formula, symmetry, system, method, remark, result
RbZn2(HPO4)(PO4), P-1, "C on O's site, in the growth that favours it most", ML-r²SCAN with HSE06 band edges, further charges may be stable, formation energy for EF in the middle of the band gap 5.3 eV
Sr3LaZn4, P4/mmm, (001) surface, ML-r2SCAN, -, specific surface energy 0.7 J/m²
Sr2YReO6, "Fm-3m, cubic", -, ML-r2SCAN, -, estimated energy band gap 0.0 eV
NaMo3O8, Amm2, -, ML-r2SCAN, -, estimated energy band gap 0.0 eV
Mn2AgAl (113), "P4/mmm, tetragonal", -, ML-r2SCAN, -, work function Φ 4.2 eV
"Nb3Au(110) contact on rubidium oxide (110), coincidence cell 4", -, -, ML-r²SCAN+rVV10 with HSE06 band edges, this method failed a lab check, Ec − EF at the interface 0.3 eV
amorphous Ti0.6Ga0.4O1.31N0.33/SiGe interface, -, -, ML-r²SCAN with hybrid band edges, a learned potential made the glass; this method failed a lab check, electron tunneling barrier 0.5 eV
"Al0.125Ga0.875As0.8125P0.1875/GaAsP (P fraction 0.8125) interface, strained to InP (001)", -, -, ML-HSE06 + SOC, this method failed a lab check, VBO (Al0.125Ga0.875As0.8125P0.1875 relative to GaAs0.1875P0.8125) 0.1 eV
Tm2MgCS2, "Cmcm, orthorhombic", -, ML-r2SCAN, without LO-TO splitting, top zone-centre optical mode 633 cm⁻¹
Gd11YGa20O48 (100), "F222, orthorhombic", -, ML-r2SCAN, -, specific surface energy 1.5 J/m²
Rb5KCl6, "C2/m, monoclinic", -, ML-HSE06, -, estimated energy band gap 6.4 eV
CaNb3Ni6Sn5, P3m1, -, ML-r²SCAN+rVV10, -, estimated energy band gap 0.0 eV
nitrate of soda, "R-3c, rhombohedral", -, ML-r²SCAN+rVV10 and HSE06, -, static relative permittivity 4.7
"In–Zn–Sn–O glass (30.8 at.% In, 6.1 at.% Zn, 3.6 at.% Sn and 59.5 at.% O)", -, -, ML-r2SCAN, a learned potential made the glass, static relative permittivity 16
Pt5ZnGe, "P4/mmm, tetragonal", -, ML-r2SCAN, -, bulk modulus K 218 GPa
BaGdAuSe3, "Cmcm, orthorhombic", -, ML-HSE06, -, electronic part of the relative permittivity (εel) 7.0
crystalline Ti3MoN4–amorphous hafnium silicate interface, -, -, ML-r2SCAN, a learned potential made the glass, work per unit area to separate the interface without relaxation 1.0 J/m²
magnesium(0001)/gallium(III) selenide (010) junction, -, -, ML-r²SCAN+rVV10, this method failed a lab check, work of separation 0.8 J/m²
Ba2Ca2GdBrO, "I4mm, tetragonal", -, ML-HSE06, -, estimated energy band gap 0.0 eV
amorphous Ge25Te64S11, -, -, ML-r²SCAN+rVV10, a learned potential made the glass, Young's modulus 20 GPa
indium antimonide (100) on a Ba2BiSbO6(01-12) substrate, -, -, ML-r²SCAN+rVV10 with HSE06 band edges, -, VBO (InSb relative to Ba2BiSbO6) 1.6 eV
Na2TiSnTe4, P2/m, -, ML-r²SCAN+rVV10, -, bulk modulus K 36 GPa
Zr2WO7, "P21/c, monoclinic", -, ML-r2SCAN, without LO-TO splitting, top zone-centre optical mode 920 cm⁻¹
BaSrSiO3(CN2), "R3c, rhombohedral", 300 K, ML-r2SCAN, -, kL (no isotope scattering) 1.3 W/(m·K)
RhZn4 (301), "I4/m, tetragonal", -, ML-RPBE, -, E_ads of OOH (RPBE) 3.4 eV
La2PdGa2, "C2/m, monoclinic", -, ML-r2SCAN, -, bulk modulus K 63 GPa
"Ca3BiN(100)/rhombohedral alumina(0001) junction, coincidence cell 2", -, -, ML-r²SCAN+rVV10, this method failed a lab check, work of separation 2.3 J/m²
TmLuRu (112), "Pnma, orthorhombic", -, ML-r2SCAN, -, work function Φ 3.4 eV
amorphous Si93Nb7 oxynitride with 65% N, -, -, ML-r2SCAN, a learned potential made the glass, static relative permittivity 8
Li8CeGeBi2Se10, "R-3, rhombohedral", "magnesium-for-lithium substitution, at the defect's most favorable μ limit", ML-r²SCAN with HSE06 band edges, further charges may be stable, formation energy for EF in the middle of the band gap 0.3 eV
"copper(100) contact on barium fluoride (110), coincidence cell 3", -, -, ML-r²SCAN+rVV10 with HSE06 band edges, this method failed a lab check, Ec − EF at the interface 3.3 eV
Zr4CoPd5Se2S12, C2/m, -, ML-r²SCAN+rVV10, -, estimated energy band gap 0.0 eV